Estimated by a model fitted to DFT

compound; theory; remark; result
Cr5B3 (001) [I4/mcm]/Mo2B (001) [I4/mcm] stack; ML-predicted r2SCAN+rVV10; -; ideal work of separation (W_sep) 7.34 J/m^2
Nb2O5 (100) [C2/c]/MgTiO3 (01-12) [R-3] stack; ML-predicted r2SCAN+rVV10; -; ideal work of separation (W_sep) 2.44 J/m^2
NbP (001) [I4_1md]/HgCdO2 (100) [C2/m] stack; ML-predicted r2SCAN+rVV10; this method failed a lab check: work of separation; ideal work of separation (W_sep) 3.47 J/m^2
P42/mnm CoGa3(001) on Fm-3m RbF(100); ML-predicted r2SCAN+rVV10; this method failed a lab check: work of separation; ideal work of separation (W_sep) 0.46 J/m^2
Pt (100) [Fm-3m]/PdTe (0001) [P6_3/mmc] stack; ML-predicted r2SCAN+rVV10; -; ideal work of separation (W_sep) 2.94 J/m^2
LuRh2 (111) [Fd-3m]/Ta2Si (112) [I4/mcm] stack; ML-predicted r2SCAN+rVV10; -; ideal work of separation (W_sep) 5.62 J/m^2
Rh (001)/TaC (110) interface; ML-predicted r2SCAN+rVV10; this method has passed no lab check, and failed one on pairs that react; separation work 5.45 J/m^2
Nb3Au (100) [Pm-3n]/HfMo2 (110) [Fd-3m] stack; ML-predicted r2SCAN+rVV10; -; ideal work of separation (W_sep) 4.64 J/m^2
NbP (101) [I4_1md]/BN (0001) [P6_3/mmc] stack; ML-predicted r2SCAN+rVV10; this method failed a lab check: work of separation; ideal work of separation (W_sep) 0.33 J/m^2
Ba3SnO (100) [Pm-3m]/ScPd3 (100) [Pm-3m] stack; ML-predicted r2SCAN+rVV10; -; ideal work of separation (W_sep) 2.28 J/m^2
Cu3Au (111) [Pm-3m]/TiW (100) [Fd-3m] [bcc (100)] stack; ML-predicted r2SCAN+rVV10; -; ideal work of separation (W_sep) 3.47 J/m^2
MgAu (100) [Pm-3m]/Th (111) [Fm-3m] stack; ML-predicted r2SCAN+rVV10; -; ideal work of separation (W_sep) 2.75 J/m^2
Ni3S2 (10-11) [R32]/TiIr3 (110) [Pm-3m] stack; ML-predicted r2SCAN+rVV10; -; ideal work of separation (W_sep) 2.9 J/m^2
Pnma SrHfO3(001) on I-42d CuAlS2(101); ML-predicted r2SCAN+rVV10; -; ideal work of separation (W_sep) 1.57 J/m^2
SrSn2As2 (0001) [R-3m]/Cs2ZrCl6 (110) [Fm-3m] stack; ML-predicted r2SCAN+rVV10; this method failed a lab check: work of separation; ideal work of separation (W_sep) 0.2 J/m^2
K2PtCl6 (111) [Fm-3m]/Rb2Te (111) [Fm-3m] stack; ML-predicted r2SCAN+rVV10; -; ideal work of separation (W_sep) 0.26 J/m^2
Ti (0001)/Ta2O5 (100) interface; ML-predicted r2SCAN+rVV10; this method failed a lab check: a work of adhesion's change between two substrates; separation work 3.37 J/m^2
P63/mcm Ta5N6(0001) on Pa-3 PdSb2(111); ML-predicted r2SCAN+rVV10; -; ideal work of separation (W_sep) 2.29 J/m^2
MgAg (100) [Pm-3m]/Cu2ZnSnS4 (001) [I-4] stack; ML-predicted r2SCAN+rVV10; this method failed a lab check: work of separation; ideal work of separation (W_sep) 1.92 J/m^2
Cu15Si4 (100) [I-43d]/ThRh3 (100) [Pm-3m] stack; ML-predicted r2SCAN+rVV10; -; ideal work of separation (W_sep) 4.33 J/m^2
ScGe2 (010) [Cmcm]/SrMoO4 (001) [I4_1/a] stack; ML-predicted r2SCAN+rVV10; this method failed a lab check: work of separation; ideal work of separation (W_sep) 1.48 J/m^2
LaSe (100) [Fm-3m]/Ag2F (01-11) [P-3m1] stack; ML-predicted r2SCAN+rVV10; -; ideal work of separation (W_sep) 2.17 J/m^2
ScSi (111) [Cmcm]/ThSe (100) [Fm-3m] stack; ML-predicted r2SCAN+rVV10; -; ideal work of separation (W_sep) 1.5 J/m^2
Hf5Ge3 (10-10) [P6_3/mcm]/K2SnCl6 (110) [Fm-3m] stack; ML-predicted r2SCAN+rVV10; this method failed a lab check: work of separation; ideal work of separation (W_sep) 2.02 J/m^2